Estimated by a model fitted to DFT

monoclinic HfO2, Hf–Lu defect pair (HfO–LuHf) | estimated DFT-HSE06 (remark: shallow levels aren't counted) | (3+/+) defect level above the top of the valence band: 3.37 eV